Throughout this document, values are a machine-learned model's estimates of what the named functional would produce, not calculations or measurements. Some random noise has been added.

According to ML-r2SCAN+rVV10, the impurity-modified work of separation for the interface between Ni(001) and Pd-ended PdCoO2(0001) (delafossite structure) containing an amount of O equivalent to 1/3 ML (remark: this method has passed no lab check, and failed one on pairs that react) equals about 3.3 J/m².
Turning to Mo(110) bonded to BaO-ended cubic perovskite-type BaTiO3(001) with Mn at 4.7 atoms per nm² in between (remark: not checked against measurements), the ML-r2SCAN work of separation (relaxed, with the impurity staying on whichever surface gives the lower energy) amounts to 1.4 J/m2.
We report the ML-r2SCAN work of adhesion (energy per area to part the interface into relaxed surfaces, leaving the impurity where the energy is lower) for the Rh(111)/lithium niobate-type LiNbO3(11-20) stack with 12.2 atoms/nm² of N between the layers (remark: not checked against measurements) as 0.05 J/m².
Here the interfacial dopant segregation energy for Zn on the Ge sublattice at the buried interface of amorphous Ti0.8Zr0.2O2-covered Ge(001) (remark: an idealized interface; a learned potential made the glass) is given by ML-r2SCAN as -0.5 eV.
[ML-HSE06] The pair dissociation energy (energy needed to split the neutral pair into isolated neutral defects) for Zr on a host lattice site immediately neighbouring Bi on the Si sublattice in Si is 1.7 eV.
Using ML-HSE06, we find that the pair stabilization energy (energy saved by combining two neutral defects into a neutral complex) for the first-neighbour pair formed by the Fe_i defect and interstitial O in GeO2 (P3121) is about 4.4 eV.
For the pair binding energy (energy of the isolated neutral defects minus that of the neutral pair) of the Na-on-Ge substitution as a nearest neighbour of a single Ca atom replacing Si in SiGe, ML-HSE06 yields 3.2 eV.
With the ML-HSE06 functional, the defect-pair binding energy for one Y atom in place of a host Cd atom and an extra Co atom between lattice sites side by side in zinc-blende CdTe (remark: all defects neutral) works out to 1.0 eV.
With the ML-HSE06 functional, the neutral-pair binding energy (positive when the pair is more stable than its separate neutral parts) for Te occupying one O site and an interstitial Ta atom in adjacent positions in the La2O3 (P-3m1) lattice works out to 0.26 eV.
In this work, the neutral binding energy (referenced to the two isolated neutral defects, positive if pairing is favoured) for a single N interstitial and Cd on the Hf sublattice on neighbouring sites in HfO2 (P21/c) at the ML-HSE06 level is 2.4 eV.
Our ML-r2SCAN estimate of the segregation energy (minimum dopant energy over interface sites minus its energy within the semiconductor) for an extra Al atom between lattice sites at the Li/SiGe(110) interface (remark: an idealized interface) is -2.1 eV.
We report the ML-HSE06 vacancy-dopant cluster binding energy (amount by which the neutral cluster lies below all its isolated neutral parts) for a complex of one vacancy and one N and one Se on adjoining lattice sites in Ge as 4.23 eV.
The binding energy (drop in energy from two distant neutral defects to one neutral pair) obtained with ML-HSE06 for one Na atom in place of a host Si atom next to the S_i defect in hafnon, HfSiO4 is 7.3 eV.
What does ML-HSE06 give for the neutral-pair binding energy of germanium containing Co at an interstitial site and a substitutional Ru atom as nearest neighbours? 1.1 eV.
Question: For a single Co interstitial at the buried interface of amorphous Ga0.7La0.3O1.5-covered Si(001) (remark: an idealized interface; a learned potential made the glass), what is the interfacial segregation energy in ML-r2SCAN? Answer: 0.2 eV.
We report the ML-r2SCAN interfacial work of separation (both surfaces relaxed, impurity retained by the one that binds it more strongly) for the W(110)-on-HfN(110) (rock salt structure) interface carrying 12.7 atoms/nm² of S (remark: not checked against measurements) as 1.8 J/m2.
